ML-r²SCAN gives the Sb_Ba–Ba_Sb double antisite in barium antimonate (P2₁/c, #14) (charge: 0) an energy cost of swapping two nearby atoms of 5.97 eV.